{"formula": "Na6Zn3(BO3)4", "sg": "P-1", "xc": "ML-r2SCAN meta-GGA", "enthalpy of formation [eV atom⁻¹]": -2.16}